Estimates, from a fitted model

Figure 3. Structure of Rb₃V₂Ru₂, whose ML-estimated elastic constant C44 is 2.5 GPa.
Figure 3. Structure of Al₀.₇₆Tl₀.₀₄Pt₆.₃₂Ru₀.₈₈, whose ML-estimated elastic constant C44 is 79 GPa.